Surrogate-model predictions for materials that may not exist (not simulated directly):

Calculations on orthorhombic MgGeN2(010)/hexagonal MoS2(0001) with ML-r²SCAN+rVV10 with HSE06 band edges yield a barrier height for holes going from MgGeN2 to MoS2 of -0.9 eV.

Calculations on Fm-3m NaF(100) on I41/amd CaCrO4(100), fit 2 with ML-r²SCAN+rVV10 with HSE06 band edges yield a barrier height for holes going from NaF to CaCrO4 of -0.8 eV.

With ML-r²SCAN+rVV10 with HSE06 band edges, we obtain for Pn-3m Cu2O(110) on Pbam Bi2Al4O9(100) a barrier height for holes going from Cu2O to Bi2Al4O9 of 2.0 eV.

With ML-r²SCAN+rVV10 with HSE06 band edges, we obtain for orthorhombic SrGd2O4(001)/tetragonal MgSiAs2(001) (remark: 4f levels left out) a barrier height for holes going from SrGd2O4 to MgSiAs2 of -2.5 eV.